Provenance: each value below was estimated by a machine-learned model emulating the named method, and none was calculated or measured. Some random noise has been added.

Within ML-estimated HSE06 hybrid DFT, the binding energy (positive if they attract) (between neutral defects) for Sn on Si's site next to vanadium on Si's site in zinc-blende SiGe (F-43m, an ordered alloy) comes to 0.2 eV.
ML-estimated HSE06 hybrid DFT | an interstitial W atom complexed with a substitutional Ca dopant in diamond cubic silicon (Fd-3m, no. 227) | E_b (positive means attraction) for neutral defects | 2.67 eV
Going by ML-estimated HSE06 hybrid DFT, the interstitial trapping energy (energy before capture minus energy after, neutral charge states throughout) for a vacancy with three Be on neighbouring lattice sites in diamond-cubic Ge (Fd-3m) after capturing an extra Co atom between lattice sites should be 2.14 eV.
When Br on Ge's site next to Li on Ge's site in zinc-blende SiGe (F-43m, an ordered alloy) is treated with ML-estimated HSE06 hybrid DFT, the E_bind for neutral defects (energy cost of separating the pair) is 3.2 eV.
Evaluating the binding energy (positive if they attract) (between neutral defects) for interstitial Ru adjacent to interstitial F in diamond cubic elemental silicon with ML-estimated HSE06 hybrid DFT gives 0.9 eV.
Estimated E_bind (neutral defects, energy cost of separating the pair) for a Pd–Hf defect pair (Pd_i–Hf_i) in zinc-blende Si0.5Ge0.5 (compositionally ordered alloy) (ML-estimated HSE06 hybrid DFT): about 0.8 eV.
Within ML-estimated HSE06 hybrid DFT, the interstitial-to-cluster binding energy for an interstitial Au atom bound to a dopant-vacancy complex of composition Te2V in Si (silicon) (remark: all defects neutral) comes to 3.78 eV.
We report the ML-estimated HSE06 hybrid DFT vacancy-dopant cluster binding energy (amount by which the neutral cluster lies below all its isolated neutral parts) for the SnZn2V cluster in diamond-cubic germanium (Fd-3m, No. 227) as 3.0 eV.
Estimated association energy (neutral pair from neutral constituents, positive if bound) for F on Si's site next to interstitial Al in diamond cubic Si (Fd-3m) (ML-estimated HSE06 hybrid DFT): 4.4 eV.
If you need the binding energy for neutral defects (positive if bound) for Sb on Si's site next to Te on Si's site in diamond cubic Si (Fd-3m), ML-estimated HSE06 hybrid DFT gives -0.02 eV.
Note on a substitutional S impurity at the Si site paired with a substitutional C impurity at the Si site in zinc-blende SiGe (modeled as an ordered alloy): E$_{bind}$ (energy cost of separating the pair) for neutral pair from neutral constituents with ML-estimated HSE06 hybrid DFT is 0.4 eV.
Modelling the Mn-Cl pair (MnGe–ClGe) in diamond-cubic Ge (Fd$\bar{3}$m, No. 227) with ML-estimated HSE06 hybrid DFT, one finds that the binding energy E$_{b}$ (energy cost of separating the pair) for neutral defects is 1.0 eV.
We report the ML-estimated HSE06 hybrid DFT total association energy (energy released when the vacancy and all dopants come together, all species neutral) for the dopant-decorated vacancy Sn2CV in diamond cubic Si (Fd-3m) as 2.4 eV.
Note on Se on Ge's site next to Si on Ge's site in diamond-cubic Ge (Fd-3m): binding energy (positive if they attract) (between neutral defects) with ML-estimated HSE06 hybrid DFT is 0.23 eV.
With exchange and correlation described by ML-estimated HSE06 hybrid DFT, the association energy (positive if bound) for neutral defects for a Ca<sub>Si</sub>-H<sub>i</sub> pair in zinc-blende SiGe (F-43m, an ordered alloy) is 2.2 eV.
